# Neural-network predictions for known or invented materials

1. a-SiO2/a-HfO2 heterostructure with a ternary oxide interlayer of 50 cation% W and 50 cation% Dy: ML-r2SCAN (remark: a learned potential made the glass; this method failed a lab check; the HfO2 is largely crystalline) threshold voltage shift -0.205 V
2. CuAu(101) on Ni2B(101) (CuAl2 structure): ML-r²SCAN+rVV10 (remark: this method failed a lab check) work of separation 3.23 J m-2
3. LaxY1−xScO3 (x = 0.5)/sodium antimonate, coherently strained to (001)-oriented LaGaO3: an ML model of a dielectric-dependent hybrid + SOC (remark: this method failed a lab check) valence band lineup (first layer measured from the second layer) 0.86 eV
4. Ta4FeGe3 (I4/mcm, No. 140): ML-r2SCAN ħω_p 2.38 eV
5. SrLa2TiAg2Pd2O11 (P-1, No. 2): ML-r2SCAN ε∞ 8.9
6. Tl3Mg2USe6 (C2/m, No. 12): ML-r²SCAN and r²SCAN+rVV10 total (electronic + ionic) dielectric constant 24.3
7. CrZnAs (Pnma, No. 62): ML-r2SCAN predicted electronic band gap 0.00 eV
8. ordered Cs1.5Na0.5S (Ibam, No. 72): ML-r²SCAN+rVV10 electron effective mass 0.35 m_0
9. (100) Cd2SnS4 surface (I-42m, No. 121): ML-r2SCAN surface formation energy 0.36 J m-2
10. Pb3Ge2O7 (R-3c, No. 167): ML-r2SCAN shear modulus 20.3 GPa
11. cobalt(10-10)/α-In2Se3 monolayer (octahedral indium down) junction: ML-r²SCAN+rVV10 rigid work of separation 3.11 J m-2
12. TlSrCaSiO4F (P2_1/c, No. 14): ML-r2SCAN formation enthalpy -3.01 eV per atom
13. Nd3IBr2O3 (P4/nmm, No. 129): ML-r²SCAN+rVV10 and HSE06 ε∞ 4.24
14. Sr6CaMg4Sb8 (R3), (02-21) surface: ML-r2SCAN surface formation energy 0.62 J m-2
15. CaVSi (Pnma, No. 62), V–Si antisite pair, charge: 0: ML-r2SCAN energy required to interchange two atoms on nearby lattice sites 2.46 eV
16. Fe4Ir (I4/m), (210) surface: ML-r2SCAN E_ads(S) from r2SCAN -2.46 eV
17. antimony(0001)/bismuth oxyiodide monolayer junction: ML-r²SCAN+rVV10 with HSE06 band edges (remark: this method failed a lab check) Schottky barrier to the conduction band -0.25 eV
18. Ni(111) on Ti-ended Ti3AlC2(0001) (312 MAX structure): ML-r²SCAN+rVV10 (remark: this method failed a lab check) work of separation 5.26 J m-2
19. tetragonal SrAu2O4(110) grown on orthorhombic zinc chloride (010): ML-r²SCAN+rVV10 (remark: this method failed a lab check) work of separation 1.29 J m-2
20. FeSi2 (Cmce): ML-r2SCAN r2SCAN high-frequency relative permittivity 21.0
21. Sr6Y2ZnIr6 (Amm2), (010) surface: ML-r2SCAN surface formation energy 0.64 J m-2
22. NpO2F2 (Iba2), (111) surface, from the bulk band edges: ML-HSE06 ionization potential (IP) 9.02 eV
23. tetragonal germanium dioxide (110) grown on cubic SrN2O6(111): ML-r²SCAN+rVV10 (remark: this method failed a lab check) work of separation 0.65 J m-2
24. TlScCr2O8 (C2/m, No. 12): ML-HSE06 ε∞ 3.59
25. calcium(001) deposited on molybdenum dioxide (−101): ML-r²SCAN+rVV10 (remark: this method failed a lab check) work of separation 2.48 J m-2
26. Sc2RhGe (I-4m2, No. 119): ML-r2SCAN shear modulus 36.1 GPa
27. La2BeO4 (P-6m2): ML-r²SCAN+rVV10 (remark: without LO-TO splitting) highest optical phonon frequency at Γ 894 cm^-1
28. monolayer arsenene on Ag(100): ML-r²SCAN+rVV10 rigid work of separation 0.82 J m-2
29. amorphous Si72Ti20Mg8 oxide: ML-r²SCAN+rVV10 (remark: a learned potential made the glass) energy of formation from the elements -3.01 eV per atom
30. Cs2Cd6S7 (P-421m), (001) surface, from the bulk band edges: ML-HSE06 ionization potential (IP) 3.38 eV
31. NaCeSiS4 (P2_1, No. 4): ML-G0W0 with spin-orbit coupling predicted electronic band gap 3.41 eV
32. Zr3Au on Si(110), with segregated H: ML-r²SCAN with HSE06 band edges (remark: this method failed a lab check) Schottky barrier to the conduction band 0.32 eV